{"formula": "LaSeF (10-14) grown on Sr3V2O8 (0001)", "xc": "ML-r2SCAN+rVV10 with HSE06 band edges", "valence band offset (LaSeF relative to Sr3V2O8) [eV]": 2.5}
{"formula": "SrF2 (111) grown on SnO (001)", "xc": "ML-r2SCAN+rVV10 with HSE06 band edges", "valence band offset (SrF2 relative to SnO) [eV]": -5.2}
{"formula": "NaI (100) grown on TlAlF4 (001)", "xc": "ML-r2SCAN+rVV10 with HSE06 band edges", "valence band offset (NaI relative to TlAlF4) [eV]": 1.0}
{"formula": "Bi2Se3O10 (110) grown on PrAlO3 (01-12), fit 3", "xc": "ML-r2SCAN+rVV10 with HSE06 band edges", "remark": "4f levels left out", "valence band offset (Bi2Se3O10 relative to PrAlO3) [eV]": -1.1}